Machine-learning estimates for materials that may not exist (not simulated directly).

With ML-r²SCAN with HSE06 band edges, we obtain for an Al atom occupying a Ge lattice site in tetragonal GeS2 (I-42d) (remark: further charges may be stable) a (0/-1) charge transition level above the VBM of 0.83 eV.